At the ML-hybrid DFT (HSE06) level, the (0 1 0) face of monoclinic In2Se5 (Cc, no. 9) (from the bulk band edges) shows an ionization potential of 5.88 eV.
According to ML-DFT (r2SCAN), Y5AgGa4 (P4/mmm) has a formation energy from the elements of -0.58 eV per atom.
According to ML-r²SCAN+rVV10, a-K–Si–B–Li–O (17.4 at.% K, 15.6 at.% Si, 9.8 at.% B, 1.8 at.% Li and 55.5 at.% O) (remark: a learned potential made the glass) has a formation energy per atom of -2.64 eV per atom.
At the ML-r²SCAN+rVV10 level, the 1L PtS2/TaS2 interface shows a work of adhesion W_adh for rigid separation of 0.29 J/m2.
At the ML-HSE06 + spin-orbit coupling level, In0.8125Al0.1875As0.625Sb0.375/In0.75B0.25As0.75P0.25 on GaP0.625Sb0.375(001) (remark: this method failed a lab check) shows a valence band offset of In0.8125Al0.1875As0.625Sb0.375 with respect to In0.75B0.25As0.75P0.25 of 0.72 eV.
According to ML-HSE06 + spin-orbit coupling, the In0.75Ga0.25As/InAs0.625Sb0.375 interface, (001) orientation, at the in-plane lattice constant of In0.75Ga0.25As (remark: this method failed a lab check) has a valence band offset of In0.75Ga0.25As with respect to InAs0.625Sb0.375 of -0.53 eV.
At the ML-DFT (r2SCAN) level, the (1 1 0) face of orthorhombic YMg5Mn7 (Imm2, no. 44) shows an E_ads of H2O (r2SCAN) of -0.87 eV.
According to ML-r²SCAN+rVV10 with HSE06 band edges, La on In's site in InGaAs2 (P-4m2) (in the growth that favours it most) (remark: further charges may be stable) has a formation energy with the Fermi level at midgap of 2.23 eV.